Predictions of a model fitted to DFT for known or invented materials.

crystal & space group & functional & ω$_{p}$ [eV] \\
\hline
SrYAl$_{2}$In$_{4}$Au$_{2}$ & Fmm2 & ML-r²SCAN & 4.13 \\